In place of calculations or measurements, all entries below give a machine-learned model's estimate of what the named method would yield. Some random noise has been added.

For the dopant segregation energy (best interface site relative to the semiconductor interior, negative if the interface is preferred) for substitutional Te at the plane of contact between amorphous La0.8Si0.2O1.6 and Si(001) (remark: an idealized interface; a learned potential made the glass), the ML-r2SCAN value is about -1.5 eV.
For Zn on the Si sublattice at the boundary between SiGe(001) and a film of CoSi (remark: an idealized interface), we find the ML-r2SCAN bulk-to-interface transfer energy (dopant energy at the best interface site minus that in the semiconductor) to be -0.94 eV.
Our ML-HSE06 estimate of the incremental interstitial binding energy for a single H interstitial trapped by a single SeV defect in silicon (remark: all defects neutral) is 2.61 eV.
According to ML-r2SCAN, the relaxed work of separation (cost per unit area of detaching the film, with the impurity on the more favourable face) for Sn(100) on TaSi2(10-11) (C40 structure) with Ti at 10.8 atoms per nm² where the two meet (remark: not checked against measurements) equals about 3.0 J/m².
Method: ML-r2SCAN; property: best-site segregation energy (interface minus semiconductor interior); structure: the S_i defect at the interface between Ta2Co and Si(001) (remark: an idealized interface); value: -1.76 eV.
Modelling Tl(0001) on KBr(001) (rock salt structure) with C at an areal density of 7.0 nm^-2 trapped beneath the film (remark: this method failed a lab check: a work of adhesion's change between two substrates) with ML-r2SCAN+rVV10, one finds that the relaxed separation work (lower of the values for leaving the impurity on the film or on the substrate) is about 0.34 J/m2.
The ML-HSE06 pairing energy (isolated neutral defects minus neutral pair, positive if bound) for the first-neighbour pair formed by substitutional Bi on the Si site and one Sc atom in an interstitial position in hafnon, HfSiO4 is about 3.5 eV.
Evaluating the relaxed separation energy per unit area for the Ru(0001)/YF3(001) (β-YF3 structure) stack with B at 4.6 atoms per nm² between the layers (remark: this method failed a lab check: a work of adhesion's change between two substrates) with ML-r2SCAN+rVV10 gives about 1.0 J/m2.
Based on ML-r2SCAN+rVV10, the relaxed separation work for Fe(110) on B-ended aluminium diboride-type TiB2(0001) with 1.3e15 atoms/cm² of N where the two meet (remark: this method has passed no lab check, and failed one on pairs that react) is estimated at about 2.20 J/m².
The work of adhesion (energy per area to part the interface into relaxed surfaces, leaving the impurity where the energy is lower) for Ga(010) on molybdenum disilicide-type WSi2(101) with O at an areal density of 12.3 nm^-2 between them (remark: this method has passed no lab check, and failed one on pairs that react), according to ML-r2SCAN+rVV10, is 1.3 J/m2.
System: an interface holding 1/3 ML of C between In(101) and SrMoO3(110) (cubic perovskite structure) (remark: this method has passed no lab check, and failed one on pairs that react); functional: ML-r2SCAN+rVV10; relaxed film-substrate work of separation: about 1.1 J/m².
Method: ML-HSE06; property: defect binding energy (pair and separate parts all uncharged, positive means bound); structure: a complex of substitutional Nb and Cu at an interstitial site at nearest-neighbour separation in silicon; value: 0.97 eV.
For In substituting for Si in the interfacial region of amorphous Lu0.8Ti0.2O1.6/Si(001) (remark: an idealized interface; a learned potential made the glass), we find the ML-r2SCAN interface segregation energy to be -0.56 eV.
Within the ML-HSE06 approximation, the binding energy of the added interstitial for a single Be4V defect in germanium after capturing one Ag atom in an interstitial position (remark: all defects neutral) takes the value 2.9 eV.
The table lists the ML-HSE06 pairwise binding energy for an interstitial Nb atom and Na at a site normally held by Si on neighbouring sites in SiGe, ordered as zinc blende (the real alloy is random) (remark: all defects neutral) as 2.7 eV.
The impurity-modified work of separation for Cu(111) on HfO2(111) (baddeleyite structure) with an amount of B equivalent to 2/3 ML trapped beneath the film (remark: this method failed a lab check: a work of adhesion's change between two substrates), according to ML-r2SCAN+rVV10, is 1.15 J/m2.
